Machine-learning estimates, not calculations

compound & method & remark & work of separation [J/m²] \\
\hline
R$\bar{3}$m Ca$_2$AsI(0001) covered by P$\bar{3}$m1 Sc$_2$C(0001) & surrogate r2SCAN+rVV10 & this method failed a lab check: work of separation & 0.7 \\
Pm-3m PrB6(111) on P6/mmm TiB2(0001) & surrogate r2SCAN+rVV10 & - & 4.2 \\
Fm$\bar{3}$m Ag(110) covered by Pnnm PtGe$_2$(010) & surrogate r2SCAN+rVV10 & - & 1.8 \\
Pm$\bar{3}$n Nb$_3$Sn(110) covered by Fm$\bar{3}$m Ag(111) & surrogate r2SCAN+rVV10 & - & 2.9 \\
P6/mmm VB$_2$(10$\bar{1}$2) covered by Cmcm CaTi$_2$O$_4$(001) & surrogate r2SCAN+rVV10 & - & 2.3 \\
P6$_3$/mmc Os(0001) covered by P4/mbm Nb$_3$B$_2$(111) & surrogate r2SCAN+rVV10 & - & 5.5 \\
I4$_1$md NbAs(103) covered by Fm$\bar{3}$m Co(100) & surrogate r2SCAN+rVV10 & - & 3 \\
Fm$\bar{3}$m Be$_2$C(111) covered by Pm$\bar{3}$m VRh$_3$(100) & surrogate r2SCAN+rVV10 & this method failed a lab check: work of separation & 3 \\
Pmc2$_1$ AlInN$_2$(010) [wurtzite (10-10)] covered by I4/mmm NbPd$_3$(112) & surrogate r2SCAN+rVV10 & this method failed a lab check: work of separation & 3.4 \\
Imm2 Cu$_2$GeTe$_3$(121) covered by P4/mmm FePt(101) & surrogate r2SCAN+rVV10 & - & 2 \\
P4/nmm LaCuOSe(102) covered by F$\bar{4}$3m VFeSb(110) & surrogate r2SCAN+rVV10 & - & 1.5 \\
F$\bar{4}$3m ScPdSb(110) covered by Fm$\bar{3}$m PtIn$_2$(110) & surrogate r2SCAN+rVV10 & this method failed a lab check: work of separation & 2.4 \\
SiO$_2$(100) (rutile type) with an Al(001) overlayer & surrogate r2SCAN+rVV10 & this method failed a lab check: a work of adhesion's change between two substrates & 0.4 \\
Ta(110) on La2SiO5(−101) (X1 oxyorthosilicate structure) & surrogate r2SCAN+rVV10 & this method failed a lab check: a work of adhesion's change between two substrates & 1.6 \\
SiO$_2$(101) (α-cristobalite type) with a Ba(110) overlayer & surrogate r2SCAN+rVV10 & this method failed a lab check: a work of adhesion's change between two substrates & 0.4 \\
P4mm BaTiO$_3$(100) covered by Fm$\bar{3}$m KI(100) & surrogate r2SCAN+rVV10 & - & 0.4 \\
Fm$\bar{3}$m CaF$_2$(111) covered by P$\bar{3}$m1 Ti$_2$O(0001) & surrogate r2SCAN+rVV10 & this method failed a lab check: work of separation & 1 \\
Fm$\bar{3}$m Li$_2$Te(110) covered by F$\bar{4}$3m AlP(110) & surrogate r2SCAN+rVV10 & - & 0.5 \\
P6$_3$/mmc Os(10$\bar{1}$0) covered by I4/mmm MoSi$_2$(001) & surrogate r2SCAN+rVV10 & - & 5 \\
I4$_1$/amd Sn(100) covered by P6$_3$/mmc Ti$_3$Al(10$\bar{1}$0) & surrogate r2SCAN+rVV10 & - & 2.9 \\
I4/mmm Bi$_2$O$_2$Se(103) covered by Fm$\bar{3}$m HfN(100) & surrogate r2SCAN+rVV10 & this method failed a lab check: work of separation & 2.1 \\
P-6m2 TaN(11-20) on Pca21 ZrO2(110) & surrogate r2SCAN+rVV10 & this method failed a lab check: work of separation & 3.3 \\
P4/mmm FePt(100) on Ibam Ba2ZnSb2(010) & surrogate r2SCAN+rVV10 & this method failed a lab check: work of separation & 1.6 \\
P$\bar{4}$2$_1$c Pd$_4$S(001) covered by P6$_3$/mmc Mg(10$\bar{1}$0) & surrogate r2SCAN+rVV10 & - & 3.6 \\
Pnma IrGe(011) covered by P6/mmm NbB$_2$(10$\bar{1}$1) & surrogate r2SCAN+rVV10 & - & 2.5 \\
Im-3m Ta(110) on P21/m Nb2Se3(10-1) & surrogate r2SCAN+rVV10 & - & 2.2 \\
Pca2$_1$ HfO$_2$(100) covered by Fm$\bar{3}$m HfB$_{12}$(100) & surrogate r2SCAN+rVV10 & this method failed a lab check: work of separation & 2.6 \\
Pnma BeAl$_2$O$_4$(101) covered by I4/mmm BaO$_2$(001) & surrogate r2SCAN+rVV10 & - & 1 \\
Pm$\bar{3}$m CoGa(110) covered by Fd$\bar{3}$m TiW(111) [bcc (111)] & surrogate r2SCAN+rVV10 & - & 3.8 \\
Fddd InOF(011) covered by Pnma Pd$_3$B(110) & surrogate r2SCAN+rVV10 & this method failed a lab check: work of separation & 1.4 \\
C2/c BiVO$_4$(11$\bar{1}$) covered by P6/mmm TaB$_2$(0001) & surrogate r2SCAN+rVV10 & this method failed a lab check: work of separation & 2.4 \\
P63mc InN(11-20) on F-43m GaN(111)A & surrogate r2SCAN+rVV10 & - & 2.5 \\